Surrogate-model predictions for real and hypothetical materials:

Crystal	Space group	Case	Functional	Remark	Result
ScB₂ in contact with 6H-SiC(0001̄)	-	-	ML-DFT (r2SCAN)	-	interface energy 0.82 J m⁻²
amorphous Zr0.37Si0.27Hf0.21Al0.15O0.96N0.64	-	-	ML-r²SCAN+rVV10	a learned potential made the glass	mass per unit volume 5.58 g/cm³
Ni₄Ga₂Ti₉O₂₅	P1, No. 1	-	ML-DFT (r2SCAN)	-	incompressibility 194 GPa
1L GeS on a Pt₃Sn(111) electrode	-	-	ML-r²SCAN+rVV10 with HSE06 band edges	this method failed a lab check	n-type Schottky barrier height 1.18 eV
orthorhombic CoGe₂(111)/tetragonal KAlF₄(001) interface	-	-	ML-r²SCAN+rVV10 with HSE06 band edges	this method failed a lab check	n-type Schottky barrier height 5.57 eV
a-La-Hf-P-O (cation ratio La:Hf:P = 47:39:14)	-	-	ML-r²SCAN+rVV10	a learned potential made the glass	formation energy relative to the pure elements -3.63 eV per atom
K3RbCe2F12	C2/c	(201) surface, from the bulk band edges	ML-hybrid DFT (HSE06)	-	IP 9.41 eV
largely disordered AlHf/a-Al₂O₃ gate stack	-	-	ML-DFT (r2SCAN)	a learned potential made the glass	work of separation W_sep without relaxation 2.97 J m⁻²